{"compound": "Fm-3m NaCl(100) on P63mc ZnS(10-10) [4H polytype]", "method": "ML-r2SCAN+rVV10 with HSE06 band edges", "hole barrier from NaCl into ZnS [eV]": -2.02}
{"compound": "Pd in W at 600 K", "method": "ML-DFT-r2SCAN", "free energy of grain boundary segregation [eV]": -1.51}
{"compound": "amorphous Zr41Si59", "method": "ML-DFT-r2SCAN", "remark": "a learned potential made the glass", "density ρ [g/cc]": 5.23}
{"compound": "a-In₁₀As₄₀Se₅₀", "method": "ML-r2SCAN+rVV10", "remark": "a learned potential made the glass", "formation energy E_f [eV per atom]": -0.14}
{"compound": "a-Ti₀.₈Nb₀.₂O₂.₁/Ga₂AsP stack", "method": "ML-r2SCAN with hybrid band edges", "remark": "a learned potential made the glass; this method failed a lab check", "conduction band offset (barrier for electrons) [eV]": 0.18}
{"compound": "MgGe₂F₆", "space_group": "C2/c, #15", "method": "ML-DFT-r2SCAN", "average electron effective mass [m₀]": 1.36}
{"compound": "Y₃Au₅", "space_group": "Cmcm, #63", "method": "ML-DFT-r2SCAN", "estimated electronic band gap [eV]": 0.00}
{"compound": "bilayer MoAg₂S₄", "method": "ML-r2SCAN+rVV10", "remark": "this method failed a lab check", "interlayer separation energy [J/m2]": 0.247}
{"compound": "PtSnSe", "space_group": "Pca21", "system": "Br on Se's site", "method": "ML-DFT-HSE06", "remark": "further charges may be stable", "(0/+) CTL above the VBM [eV]": 0.60}
{"compound": "Rb2Cu2PuS4", "space_group": "C2/m", "method": "ML-r2SCAN+rVV10", "directionally averaged lattice thermal conductivity κ_l at room temperature for a monoisotopic composition (Peierls–Boltzmann equation, r2SCAN) [W/(m·K)]": 1.95}
{"compound": "Fe₂PH₁₂NCl₄O₁₂", "space_group": "P1̄, #2", "method": "ML-DFT-HSE06", "high-frequency dielectric constant ε_∞": 2.73}
{"compound": "CaPrBi₂", "space_group": "Pmm2, #25", "method": "ML-DFT-HSE06", "remark": "4f levels left out", "estimated electronic band gap [eV]": 0.00}
{"compound": "Fd-3m PrMg2(110) on F-43m AlSb(110)", "method": "ML-r2SCAN+rVV10 with HSE06 band edges", "remark": "this method failed a lab check; 4f levels left out", "φ_Bn [eV]": 0.85}
{"compound": "Y4Ni3Bi8", "space_group": "P-4m2", "method": "ML-DFT-r2SCAN", "estimated electronic band gap [eV]": 0.00}
{"compound": "Sc₂AlN₃", "space_group": "I4/mmm, #139", "method": "ML-DFT-r2SCAN", "high-frequency dielectric constant ε_∞": 7.99}
{"compound": "TeSe5", "space_group": "C2", "system": "N on Se's site, in the growth that favours it most", "method": "ML-r2SCAN+rVV10 with HSE06 band edges", "remark": "further charges may be stable", "formation energy with the Fermi level at midgap [eV]": 3.33}
{"compound": "(311) MgTa₅N₆ surface", "space_group": "C2/m, #12", "method": "ML-RPBE", "DFT-RPBE adsorption energy E_ads of H [eV]": -0.52}
{"compound": "SiO₂/HfO₂ (amorphous, oxide dipole layer with La/Ag = 75/25)", "method": "ML-DFT-r2SCAN", "remark": "a learned potential made the glass; this method failed a lab check; the HfO2 is largely crystalline", "shift in threshold voltage [V]": -0.815}
{"compound": "Mg₂MnN₂", "space_group": "C2/m, #12", "system": "magnesium-site copper (CuMg)", "method": "ML-DFT-HSE06", "remark": "further charges may be stable", "acceptor ionization energy (-/0) [eV]": 0.63}
{"compound": "Ge(111)–TaGe₂ interface", "method": "ML-r2SCAN with HSE06 band edges", "remark": "this method failed a lab check", "φ_Bn [eV]": 0.63}
{"compound": "Ag₂GeF₆", "space_group": "P2₁/c, #14", "method": "ML-DFT-HSE06", "estimated electronic band gap [eV]": 4.19}
{"compound": "a-Ge₂₅Sb₂₉Se₄₆", "method": "ML-r2SCAN+rVV10", "remark": "a learned potential made the glass", "formation energy E_f [eV per atom]": -0.11}
{"compound": "Ca3Sc2O5S", "space_group": "P4/mmm", "system": "Ca migration by the interstitial mechanism, charge: 2, path: the easiest", "method": "ML-r2SCAN on a learned potential's paths", "migration barrier E_m [eV]": 0.43}
{"compound": "Pt(111)/K-terminated KMgF₃(001) (cubic perovskite type) interface", "method": "ML-r2SCAN+rVV10 with HSE06 band edges", "φ_Bn [eV]": 6.27}